Learned estimates of DFT results for materials that may not exist (not simulated directly)

amorphous As-S (33 at.% S, balance As) was studied in ML-r²SCAN+D3 (remark: a learned potential made the glass), where its ΔE_form equals 0.0 eV atom⁻¹.
amorphous aluminum tantalum silicon oxide (Al0.55Ta0.32Si0.13O1.885) was studied in ML-r2SCAN (remark: a learned potential made the glass), where its ΔE_form equals -3.0 eV atom⁻¹.
amorphous Si-Ta-Al-O (cation ratio Si:Ta:Al = 82:12:6) was studied in ML-r2SCAN (remark: a learned potential made the glass), where its ΔE_form equals -2.9 eV atom⁻¹.
amorphous As58Te42 was studied in ML-r²SCAN+D3 (remark: a learned potential made the glass), where its ΔE_form equals 0.1 eV atom⁻¹.